Approximate values from a learned model for known or invented materials (not simulated directly)

Zr$_2$Mn$_3$ [P4/nmm, No. 129] was studied in ML-DFT-r2SCAN, where its luminous transmittance of a 10 nm thick film equals 24 %.

Within ML-DFT-r2SCAN, PrEuCuSe$_3$ [Pnma, No. 62] (remark: 4f levels left out) is found to have an estimated logarithmic volume derivative of the minimum direct bandgap of 0.4 eV.

Within ML-DFT-r2SCAN, CaRu$_2$As$_2$ [I4/mmm, No. 139] is found to have a bulk/shear modulus ratio of 1.7.

Within ML-r2SCAN + SOC, C$_7$H$_4$Ag$_3$O$_5$P [P2$_1$/c, No. 14] is found to have a spin splitting Δ$_{CB}$ of 0 meV.